Surrogate-model predictions

SrCeN2 (10-14) with a tetragonal ZrO2 (001) overlayer | ML-estimated r2SCAN+rVV10 | interface separation energy 1.55 J m-2
CuAl (001) with a ScSb (100) overlayer | ML-estimated r2SCAN+rVV10 | interface separation energy 2.08 J m-2